Machine-learning estimates, not calculations

Co₂FeAl(100) [Fm3̄m]/Cu₂CdSiTe₄(001) [I4̄2m] / surrogate r2SCAN+rVV10 (remark: this method failed a lab check: work of separation) / interfacial work of separation: 2.3 J/m2
CuMnAs(001) [P4/nmm]/Nb(100) [Im3̄m] / surrogate r2SCAN+rVV10 / interfacial work of separation: 3.6 J/m2
Cmcm TaB(010) on P63/mmc MoS2(0001) / surrogate r2SCAN+rVV10 (remark: this method failed a lab check: work of separation) / interfacial work of separation: 1.9 J/m2
RbIO₃(112̄0) [R3m]/PdS(101) [P4₂/m] / surrogate r2SCAN+rVV10 / interfacial work of separation: 0.8 J/m2
Pa-3 PtP2(100) on Fd-3m MgAl2O4(100) / surrogate r2SCAN+rVV10 / interfacial work of separation: 1.9 J/m2
Pt₂Si(100) [I4/mmm]/Sn(100) [I4₁/amd] / surrogate r2SCAN+rVV10 / interfacial work of separation: 1.9 J/m2
Be(0001) on ScN(001) (rock salt structure) / surrogate r2SCAN+rVV10 (remark: this method failed its lab check) / interfacial work of separation: 1.4 J/m2
SrCaGe(001) [Pnma]/CdS(111)A [F4̄3m] / surrogate r2SCAN+rVV10 / interfacial work of separation: 1.4 J/m2
CuAl₂(101) [I4/mcm]/CaAg(010) [Cmcm] / surrogate r2SCAN+rVV10 / interfacial work of separation: 2 J/m2
Cu3Au(111) on Mo2B(101) (CuAl2 structure) / surrogate r2SCAN+rVV10 (remark: this method has passed no lab check, and failed one on pairs that react) / interfacial work of separation: 3.5 J/m2
Ca₂SnO₄(010) [Pbam]/Ba₂ZnN₂(110) [I4/mmm] / surrogate r2SCAN+rVV10 / interfacial work of separation: 1.5 J/m2
P42/mnm IrO2(100) on Fm-3m LaMg3(100) / surrogate r2SCAN+rVV10 / interfacial work of separation: 4.8 J/m2